Rough figures, taken from calculations and perturbed at random

Q: What does approximate HSE06 give for a S atom occupying an O site next to a Cu interstitial in α-quartz SiO2 in P3221?
A: The binding energy (positive if they attract) (between neutral defects) is 0.6 eV.

Task: estimate the approximate HSE06 result for the K_Sn-Y_Sn pair in tetragonal SnO.
Answer: complex binding energy for total charge 0 0.03 eV

Task: estimate the approximate HSE06 result for the S_N-H_i pair in zinc-blende BN.
Answer: binding energy (Fermi level at the conduction band's bottom) 1.56 eV

Q: What does approximate HSE06 give for the 1NN complex of a single Be atom replacing B with the B vacancy in zinc-blende BAs?
A: The binding energy for Be_B(-1) + v_B(-2) → Be_B–v_B(-3) is -0.64 eV.

Task: estimate the approximate HSE06 result for the Sn_Hf substitutional defect and substitutional Sn on the Hf site on neighbouring sites in monoclinic HfO2.
Answer: pair binding energy at total charge +1 0.3 eV

Task: estimate the approximate HSE06 result for In replacing a Ga atom paired with a vacancy on the Ga site in β-Ga2O3 in C2/m (remark: In_Ga–v_Ga(+1) can rearrange into a lower defect; In_Ga–v_Ga can rearrange into a lower defect; the host may rearrange around In_Ga–v_Ga(+1); v_Ga(+2) can rearrange into a lower defect; the host may rearrange around v_Ga(+2); v_Ga can rearrange into a lower defect).
Answer: binding energy (positive if they attract) (Fermi level at the host's own trapped hole's level) -1.02 eV

Q: What does approximate HSE06 give for Ge occupying one Zr site next to one Hf atom in place of a host Zr atom in monoclinic ZrO2?
A: The binding energy (positive if they attract) (Fermi level at mid-gap) is 0.18 eV.

Q: What does approximate HSE06 give for the Ga vacancy beside a Te_Sb substitution in zinc-blende GaSb in F-43m?
A: The complex binding energy for total charge -2 is 1.36 eV.